Machine-learning estimates, not calculations

surrogate DFT-HSE06 run on zinc-blende GaAs (F-43m), vacancy of As next to interstitial Cl finished: binding energy (n-type limit, E_F = E_c, positive if bound) = 1.42 eV
ML-estimated DFT-HSE06 run on wurtzite zinc oxide (P63mc), gallium–gallium complex (Ga_O–Ga_Zn) finished: binding energy (neutral defects, positive if bound) = 2.52 eV
ML-predicted DFT-HSE06 run on anatase titanium dioxide (I41/amd), nickel–vacancy complex (Ni_Ti–V_O) finished: binding energy (Ni_Ti^{0} + V_O^{2+} ⇌ (Ni_Ti–V_O)^{2+}, positive if bound) = 0.38 eV
ML-DFT-r2SCAN run on diamond-cubic germanium (Fd-3m), diffusion of interstitial silicon, charge state 0 finished: migration barrier = 0.61 eV